Q: What does ML-r²SCAN+rVV10 give for amorphous Ti65Ge24Sb11 (at.%) (remark: a learned potential made the glass)?
A: The tensile modulus is 120 GPa.

Q: What does ML-r²SCAN give for a neutral vacancy on the Al sublattice in α′-alane (aluminum chemical potential at its upper limit)?
A: The ΔE_f is 5.07 eV.

Task: estimate the ML-r²SCAN result for ZrNi5P (P4/mmm, tetragonal).
Answer: bulk modulus B 191 GPa

Task: estimate the ML-r²SCAN+rVV10 result for C10H8In2N6Au4 (C2/c, monoclinic).
Answer: m_e* 0.54 m_0

Task: estimate the ML-r²SCAN+rVV10 result for Tl2AgSbF6 (R-3, rhombohedral) (remark: without LO-TO splitting).
Answer: highest Γ-point phonon frequency 464 cm^-1

Q: What does ML-HSE give for CdGe4Te4Se (P3m1)?
A: The electronic dielectric constant is 21.0.

Task: estimate the ML model of the study of a defect (r²SCAN, against HSE06's band edges) result for Cd on In's site in InN (Fm-3m) (remark: further charges may be stable).
Answer: defect formation energy (DFE) with E_F at the center of the band gap, under defect-favoring growth conditions 1.62 eV

Q: What does ML-r²SCAN+rVV10 give for the (110) surface of Ag2Mg3Te4 (P-43m) (from the bulk band edges)?
A: The E_vac − E_VBM is 5.66 eV.

Task: estimate the ML-r²SCAN+U result for CsMoTcO7 (Pnnm, orthorhombic).
Answer: bulk modulus B 22.7 GPa

Q: What does ML-r²SCAN+rVV10 with HSE06 band edges give for I41md NbP(001) on P42/nmc ZrO2(101) (remark: this method failed a lab check)?
A: The φ_Bn is 1.43 eV.

Task: estimate the ML-HSE result for amorphous La0.61Si0.28Ti0.08Y0.03O1.33N0.23 (remark: a learned potential made the glass).
Answer: predicted E_g including tail states 4.16 eV

Q: What does ML-r²SCAN with HSE06's shift give for amorphous Si40Cu29Mg22Ti9 oxynitride with 28% N (remark: a learned potential made the glass; this method failed a lab check)?
A: The predicted E_g (Tauc) is 3.68 eV.

Q: What does ML-r²SCAN+rVV10 give for In (101) on Y2SiO5 (001) (remark: this method failed a lab check)?
A: The interfacial work of separation is 0.73 J/m^2.

Q: What does ML-r²SCAN+U give for MnTiTeO6 (P-31c, trigonal)?
A: The valence-band hole effective mass is 6.4 m_0.

Q: What does ML-r²SCAN give for Ag2NaP3O9 (Immm, orthorhombic) (temperature: 300)?
A: The r2SCAN-BTE orientationally averaged lattice thermal conductivity at 300 K in the isotopically pure limit is 0.99 W/m·K.

Q: What does ML-r²SCAN give for GdPaZr4O12 (C2/m, monoclinic)?
A: The m_e* is 13.5 m_0.